Machine-learning estimates for materials that may not exist (not first-principles results):

- potassium lead bromide K2PbBr4 (Cmmm, No. 65): ML-HSE06 predicted band gap 4.3 eV
- Tl2NiGeO5 (P-1, No. 2): ML-HSE06 predicted band gap 1.3 eV
- francium zinc silver fluoride FrZn3Ag13F21 (P4/mnc, No. 128): ML-HSE06 predicted band gap 0.0 eV
- calcium magnesium phosphide CaMg5P4 (Pbam, No. 55): ML-HSE06 predicted band gap 1.9 eV
- Mg2Cd2TeS3 (C2, No. 5): ML-DD-r²SCANH with spin-orbit coupling predicted band gap 3.2 eV
- cesium cadmium chloride CsCdCl3 (P63/mmc, No. 194): ML-HSE06 predicted band gap 5.0 eV
- Na8ZnCu3Hg4Cl6F18 (P21/c, No. 14): ML-HSE06 predicted band gap 3.6 eV
- KSb2PS10 (Pca21, No. 29): ML-HSE06 predicted band gap 2.7 eV
- W6PCl17 (C2, No. 5): ML-HSE06 predicted band gap 1.4 eV
- Y5Mn2Te2 (Cmcm): ML-HSE06 predicted band gap 0.0 eV
- C11H13NO2 (C2, No. 5): ML-HSE06 predicted band gap 4.6 eV
- Cs6Hg3P11Ir2Pt2 (P1): ML-HSE06 predicted band gap 0.5 eV
- Na2Ta3HS6 (C2/m, No. 12): ML-HSE06 predicted band gap 0.1 eV
- GeC (Cmcm): ML-HSE06 predicted band gap 0.3 eV
- Ca3SeGe2 (P-62m, No. 189): ML-DD-r²SCANH with spin-orbit coupling predicted band gap 0.5 eV
- BaGe2O5 (Cmce): ML-DD-r²SCANH with spin-orbit coupling predicted band gap 5.2 eV